Neural-network predictions for known or invented materials:

1. C32H36N2O4S2 (space group P-1), at 300 K: ML-r2SCAN 100 × τ_4ph⁻¹/τ_total⁻¹ for heat-carrying modes 19.2